Crystal	Space group	Functional	Result
Er2Ga3Ge4	Cmce	ML-r2SCAN meta-GGA	ρ_0λ product 24.4 ×10⁻¹⁶ Ω m²
V(MoO4)F	P-1	ML-r2SCAN+U	magnetic ordering temperature in the mean-field approximation 97 K
I4/mmm ZrH2(101) on Fd-3m ZrMo2(111)	-	ML-r2SCAN+rVV10	work function of ZrH2 minus that of ZrMo2 -0.77 eV
SnCu3La2	Fmmm	ML-r2SCAN meta-GGA	percentage of solar radiation absorbed by an opaque slab 43.1 %